Machine-learning estimates, not calculations

| crystal | method | remark | work of separation [J/m²] |
|---|---|---|---|
| I4/mcm CoSn2(100) on Pm-3m VRh3(111) | ML-r²SCAN+rVV10 | - | 2.71 |
| Ni3C(10-14) grown on SrTe(100) | ML-r²SCAN+rVV10 | this method failed a lab check: work of separation | 1.6 |
| AuZn(110) grown on Ta5Si3(110) | ML-r²SCAN+rVV10 | - | 3.37 |
| LaRh2(110) grown on Ba2TiO4(10-1) | ML-r²SCAN+rVV10 | this method failed a lab check: work of separation | 1.37 |